Estimated by a model fitted to DFT

## Pd(001)/Ni2Si(101) (Co2Si structure)
estimated r2SCAN+rVV10 results
remark: this method has passed no lab check, and failed one on pairs that react
work of separation: 4.15 J/m²

## orthorhombic Pd3S(001) on a rhombohedral ZnSnF6(01-12) substrate
estimated r2SCAN+rVV10 results
remark: this method failed a lab check: work of separation
work of separation: 0.54 J/m²

## kagome CoSn(10-10) on a rock-salt CdO(100) substrate
estimated r2SCAN+rVV10 results
remark: this method failed a lab check: work of separation
work of separation: 1.42 J/m²

## fcc Pd(110) on a rhombohedral NaInS2(10-14) substrate
estimated r2SCAN+rVV10 results
remark: this method failed a lab check: work of separation
work of separation: 1.71 J/m²

## cubic RuAl(111) on a bcc Na(100) substrate
estimated r2SCAN+rVV10 results
work of separation: 1.7 J/m²

## hexagonal YCu5(10-10) on a monoclinic ZnSiO3(110) substrate
estimated r2SCAN+rVV10 results
remark: this method failed a lab check: work of separation
work of separation: 2.15 J/m²

## cubic HfW2(110) on a hexagonal ScB2(10-11) substrate
estimated r2SCAN+rVV10 results
work of separation: 4.35 J/m²

## CuAu(101)/LaGaO3(100) (orthorhombic perovskite structure)
estimated r2SCAN+rVV10 results
remark: this method failed a lab check: a work of adhesion's change between two substrates
work of separation: 1.01 J/m²